compound	symmetry	system	theory	result
lutetium titanate (Lu2Ti2O7)	Fd-3m	neutral Ti vacancy defect (Vac_Ti), Ti-rich	ML-r2SCAN+U	change in net magnetic moment 1.18 Bohr magnetons
KAsSO6	P312	-	ML-r2SCAN + spin-orbit coupling	electronic band gap at the r2SCAN+SOC level 4.55 eV